formula, space group, case, theory, remark, result
cubic Ga7Rh3(211), Im-3m, -, ML-DFT (r2SCAN), -, E_vac − EF 4.3 eV
orthorhombic HfCu2O4, Fddd, -, ML-hybrid DFT (HSE06), -, estimated band gap Eg 3.3 eV
tetragonal AlScCa, P4/nmm, -, ML-DFT (r2SCAN), -, estimated band gap Eg 0.0 eV
ZnAl2SiN4, I-42m, Al on Si's site, ML-r2SCAN with HSE06 band edges, further charges may be stable, acceptor level (-1/0) above Ev 1.0 eV
monolayer antimonene on HfN(100), -, -, ML-r2SCAN+rVV10, -, energy per unit area to separate the interface into unrelaxed slabs 1.8 J/m²
"amorphous SiO2/HfO2 with an oxide layer of Ge, at 10.9×10¹⁴ cations/cm²", -, -, ML-DFT (r2SCAN), a learned potential made the glass; this method failed a lab check; the HfO2 is largely crystalline, ΔVT -0.06 V
CuInZrS3, Cmcm, Zr on In's site, ML-DD-RSH-CAM, further charges may be stable, acceptor level (-1/0) above Ev 1.3 eV
monoclinic H5IrC5NO, Pm, -, ML-r2SCAN+rVV10, -, electron effective mass 3 m0
In0.3125Ga0.6875As/In0.875Ga0.125P on AlAs0.25Sb0.75(001), -, -, ML-HSE06 + spin-orbit coupling, this method failed a lab check, conduction band offset of In0.875Ga0.125P with respect to In0.3125Ga0.6875As 0.4 eV
Au, -, single titanium impurity atom, ML-DFT (r2SCAN), -, E_sol relative to the pure solute element -1.2 eV
cubic KCl(100)/cubic InP(100), -, -, ML-r2SCAN+rVV10 with HSE06 band edges, -, valence band offset of KCl with respect to InP -3.3 eV
triclinic AuW3InAl4Ti3, P1, -, ML-DFT (PBEsol), -, formation energy per atom -0.2 eV/atom
monoclinic Ca7MgO8, C2/m, -, ML-HSEsol, -, estimated band gap Eg 5.5 eV
monoclinic ZnAg2GeTe2Se2, C2, Na at the Zn position (NaZn), ML-r2SCAN+rVV10 with HSE06 band edges, further charges may be stable, acceptor level (-1/0) above Ev 0.0 eV
tetragonal Zn4AuCu3(110), P4/mmm, -, ML-DFT (r2SCAN), -, E_vac − EF 4.8 eV
rhombohedral Al8AgCa3, R3m, -, ML-DFT (r2SCAN), -, formation energy per atom -0.3 eV/atom
SrLiBi2, P4/mmm, (103) surface, ML-r2SCAN+rVV10, -, E_vac − EF 3.5 eV
cubic Mn2ZnRaO6, Fm-3m, -, ML-r2SCAN+U, -, formation energy per atom -2.0 eV/atom
monoclinic V7TaAs8O40, Pm, -, ML-r2SCAN+rVV10, -, hole eff. mass 10 m0
tetragonal Al2TeS2(100), I41md, from the bulk band edges, ML-r2SCAN+rVV10, -, E_vac − E_VBM 5.8 eV
Ru(0001) on PbO(001), -, -, ML-r2SCAN+rVV10, this method failed a lab check, work of separation (WoS) 1.1 J/m²
Cs2NpN4F2, I4/mmm, -, ML-r2SCAN+U, -, estimated band gap Eg 1.1 eV
a-W12.4Si10.2P5.6O71.8, -, -, ML-r2SCAN with HSE06's shift, a learned potential made the glass; this method failed a lab check, estimated Tauc band gap 4.3 eV
amorphous calcium-sulfur (37 at.% Ca and 63 at.% S), -, -, ML-r2SCAN+rVV10, a learned potential made the glass, Young's modulus (Y) 39 GPa
bilayer Ta2TiS6, -, -, ML-r2SCAN+rVV10, this method failed a lab check, interlayer separation energy 0.34 J/m²
monoclinic SnBa3O5, C2, Er at the Ba position (ErBa), "an ML model of the study of a defect (r2SCAN, against HSE06's band edges)", further charges may be stable, "defect formation energy for a midgap Fermi level, minimized over the allowed atomic chemical potentials 0.4 eV"
monoclinic TcSc8Si7O28, Cm, "O vacancy (V_O) diffusion, ion charge: -2, path: the easiest", ML-r2SCAN on a learned potential's paths, -, migration energy ΔEm 1.0 eV
InGaP2(001)–NbMnGe interface, -, -, ML-r2SCAN with HSE06 band edges, this method failed a lab check, Schottky barrier height for electrons 0.8 eV
orthorhombic GaNdO3, -, calculated at 300 K, ML-DFT (r2SCAN), -, κL (isotopically pure) 6 W/m·K
orthorhombic CoMnMg14O16, P212121, -, ML-r2SCAN+U, -, hole eff. mass 8 m0
monoclinic AlCsP2Se7, C2, -, ML-hybrid DFT (HSE06), -, estimated band gap Eg 2.4 eV
cubic Zn2Ag4Ca3, Fm-3m, -, ML-DFT (r2SCAN), -, ωp 4.4 eV